Estimates for ideal, clean interfaces

surrogate r²SCAN+rVV10 run on monoclinic MgWO₄(010)/tetragonal TlInSe₂(110) stack finished: ideal work of separation = 0.29 J m-2
surrogate r²SCAN+rVV10 run on interface between Li(110) and NbC(110) (rock salt type) (remark: this method has passed no lab check, and failed one on pairs that react) finished: ideal work of separation = 2.76 J m-2
surrogate r²SCAN+rVV10 run on tetragonal Zr₂Si(101)/bct In(110) stack finished: ideal work of separation = 2.37 J m-2
surrogate r²SCAN+rVV10 run on monoclinic MoO₂(101̄)/tetragonal Hf₂Ge(112) stack finished: ideal work of separation = 3.23 J m-2
surrogate r²SCAN+rVV10 run on cubic TmMg(100)/orthorhombic Rb₂ZnCl₄(001) stack (remark: this method failed a lab check: work of separation) finished: ideal work of separation = 0.58 J m-2
surrogate r²SCAN+rVV10 run on cubic ScAl₃(110)/tetragonal CuGaSe₂(110) stack (remark: this method failed a lab check: work of separation) finished: ideal work of separation = 1.74 J m-2
surrogate r²SCAN+rVV10 run on tetragonal V₈N(110)/cubic BaSnO₃(100) stack (remark: this method failed a lab check: work of separation) finished: ideal work of separation = 3.55 J m-2
surrogate r²SCAN+rVV10 run on Cmmm BiTi8O7(010) on Pm-3m VTc(100) finished: ideal work of separation = 3.66 J m-2
surrogate r²SCAN+rVV10 run on cubic Mo₃Si(110)/hexagonal CdS(112̄0) stack (remark: this method failed a lab check: work of separation) finished: ideal work of separation = 2.33 J m-2
surrogate r²SCAN+rVV10 run on La(111) on HfSi(111) (FeB structure) (remark: this method has passed no lab check, and failed one on pairs that react) finished: ideal work of separation = 2.52 J m-2
surrogate r²SCAN+rVV10 run on cubic Ca(100)/orthorhombic CoB(110) stack finished: ideal work of separation = 3.13 J m-2
surrogate r²SCAN+rVV10 run on cubic ZrRu(111)/β-Ta₂N(0001) stack finished: ideal work of separation = 5 J m-2
surrogate r²SCAN+rVV10 run on body-centered cubic Mo(100)/hexagonal MgB₂(0001) stack finished: ideal work of separation = 5.77 J m-2
surrogate r²SCAN+rVV10 run on rhombohedral MgPdF₆(011̄2)/orthorhombic Si₂N₂O(100) stack finished: ideal work of separation = 2.51 J m-2
surrogate r²SCAN+rVV10 run on orthorhombic ZrSi(010)/orthorhombic IrSi(011) stack finished: ideal work of separation = 2.8 J m-2
surrogate r²SCAN+rVV10 run on hexagonal Ta₂AlC(0001)/hexagonal MoS₂(0001) stack (remark: this method failed a lab check: work of separation) finished: ideal work of separation = 2.35 J m-2